MoBa2O5 (I4cm, #108)
functional: ML-r²SCAN and HSE06
electronic permittivity: 3.44

hafnium (P63/mmc, #194), dilute In impurity
functional: ML-r2SCAN meta-GGA
heat of solution from its element: -0.57 eV

Nb2CaCs2O7 (C2/m, #12)
functional: ML-r2SCAN meta-GGA
hole mass: 3.9 m_e

a-SiC0.538 (2.815 g/cc)
functional: ML-r2SCAN meta-GGA
remark: a learned potential made the glass
static dielectric constant: 16.4